LuPaS4 (P4_2/m) / ML-HSE06 / estimated energy band gap: 1.9 eV
ScTiAsP (Amm2) / ML-r²SCAN / intrinsic resistivity at 300 K: 34 μΩ cm